Estimates, from a fitted model

For each compound: ML-estimated thermal conductivity k [W/m·K]; ML-estimated formation enthalpy [eV/atom]; ML-estimated bulk modulus [GPa]
LuScGeO$_{5}$ 4.1, -3.23, 140
CaCuBiAs$_{2}$H$_{3}$O$_{10}$ 1.7, -1.57, 63
As$_{3}$Ru 10, -0.35, 130
YZn3As3 2.9, -0.65, 65
LaGa2Ag3Te6 0.46, -0.57, 40
Lu0.96La0.04N 7.9, -1.98, 200
dinickel germanide 22, -0.31, 180
KAg$_{5}$O$_{3}$ 1.0, -0.43, 55